SrTb2PdO5 (P4/mbm) (at 300 K) was studied in ML-r²SCAN, where its phonon thermal conductivity of the isotopically pure crystal equals 2.7 W m-1 K-1.
Ge3O12Ru3Zn2 (P42/nmc) (evaluated at temperature T = 300 K) was studied in ML-r²SCAN, where its phonon thermal conductivity of the isotopically pure crystal equals 5 W m-1 K-1.
Within ML-r²SCAN, ordered Mg0.5Zn0.5F2 (I41/amd) (evaluated at temperature T = 300 K) is found to have a phonon thermal conductivity of the isotopically pure crystal of 5 W m-1 K-1.
Within ML-r²SCAN, Mg2N4PaSc (P2/m) is found to have a r2SCAN-BTE orientationally averaged lattice thermal conductivity at 300 K in the isotopically pure limit of 8 W m-1 K-1.
MgSb4Se7 (P-3m1) was studied in ML-r²SCAN, where its r2SCAN-BTE orientationally averaged lattice thermal conductivity at 300 K in the isotopically pure limit equals 1.3 W m-1 K-1.
Within ML-r2SCAN+rVV10, GeS10Sb4Sr2 (P42/mbc) (evaluated at temperature T = 300 K) is found to have a phonon thermal conductivity of the isotopically pure crystal of 0.7 W m-1 K-1.
FeO32Ti15 (I-4m2) (evaluated at temperature T = 300 K) was studied in ML-r2SCAN+U, where its phonon thermal conductivity of the isotopically pure crystal equals 4 W m-1 K-1.
Within ML-r2SCAN+U, La2MgO6Te (P21/c) (evaluated at temperature T = 300 K) is found to have a phonon thermal conductivity of the isotopically pure crystal of 2.9 W m-1 K-1.
Ca3In3K2LiO9 (Imm2) was studied in ML-r²SCAN, where its r2SCAN-BTE orientationally averaged lattice thermal conductivity at 300 K in the isotopically pure limit equals 4 W m-1 K-1.
Within ML-r²SCAN, strontium vanadate chlorapatite (ClO12Sr5V3) (evaluated at temperature T = 300 K) is found to have a phonon thermal conductivity of the isotopically pure crystal of 1.1 W m-1 K-1.
Within ML-r2SCAN+rVV10, Fe3In12S24W (I41/amd) (temperature: 300) is found to have a r2SCAN-BTE orientationally averaged lattice thermal conductivity at 300 K in the isotopically pure limit of 1.9 W m-1 K-1.
Within ML-r2SCAN+rVV10, Na3AgPd2Br6Cl2 (Pbca) (temperature: 300) is found to have a r2SCAN-BTE orientationally averaged lattice thermal conductivity at 300 K in the isotopically pure limit of 0.4 W m-1 K-1.
Be3CaLa3O13Sm3 (P-1) (evaluated at temperature T = 300 K) was studied in ML-r²SCAN, where its phonon thermal conductivity of the isotopically pure crystal equals 1.9 W m-1 K-1.
F6MgRu (P-31c) (evaluated at temperature T = 300 K) was studied in ML-r²SCAN, where its phonon thermal conductivity of the isotopically pure crystal equals 6 W m-1 K-1.
Al7GeSb7SiSn2 (P3m1) (temperature: 300) was studied in ML-r2SCAN+rVV10, where its r2SCAN-BTE orientationally averaged lattice thermal conductivity at 300 K in the isotopically pure limit equals 41 W m-1 K-1.
ordered Zn0.2Cd0.8S (I-4) (evaluated at temperature T = 300 K) was studied in ML-r²SCAN, where its phonon thermal conductivity of the isotopically pure crystal equals 9 W m-1 K-1.
Within ML-r²SCAN, CaCsInS3 (C2/c) (temperature: 300) is found to have a r2SCAN-BTE orientationally averaged lattice thermal conductivity at 300 K in the isotopically pure limit of 1.2 W m-1 K-1.
K2MgSnTe4 (I-42m) (at 300 K) was studied in ML-r2SCAN+rVV10, where its phonon thermal conductivity of the isotopically pure crystal equals 1.3 W m-1 K-1.
Within ML-r2SCAN+rVV10, KLiSe2Zn (I-4m2) (evaluated at temperature T = 300 K) is found to have a phonon thermal conductivity of the isotopically pure crystal of 2.2 W m-1 K-1.
Within ML-r2SCAN+U, F6HgNi2 (P42/mnm) (evaluated at temperature T = 300 K) is found to have a phonon thermal conductivity of the isotopically pure crystal of 4 W m-1 K-1.
Within ML-r²SCAN, BaPtP2O7 (Pnma) (at 300 K) is found to have a phonon thermal conductivity of the isotopically pure crystal of 2.5 W m-1 K-1.
AlCsSSe (Cc) was studied in ML-r2SCAN+rVV10, where its r2SCAN-BTE orientationally averaged lattice thermal conductivity at 300 K in the isotopically pure limit equals 1.0 W m-1 K-1.
Within ML-r2SCAN+rVV10, Ge2S2Te (Cc) is found to have a r2SCAN-BTE orientationally averaged lattice thermal conductivity at 300 K in the isotopically pure limit of 0.6 W m-1 K-1.
Li4S4Sn (Pnma) (evaluated at temperature T = 300 K) was studied in ML-r²SCAN, where its phonon thermal conductivity of the isotopically pure crystal equals 1.9 W m-1 K-1.